- orthorhombic YNi2Au3 in Imm2, #44: ML-DFT-r2SCAN heat of formation -0.4 eV/atom
- amorphous S39As31Al30: ML-r2SCAN+D3 (remark: a learned potential made the glass) ΔE_form -0.7 eV/atom
- hexagonal Sr3SbBO3 in P63/mmc, #194: ML-DFT-r2SCAN estimated bandgap energy 2.6 eV
- monoclinic Cu(NH3)2Cl in C2/c, #15: ML-r2SCAN and r2SCAN+rVV10 total (electronic + ionic) dielectric constant 5.3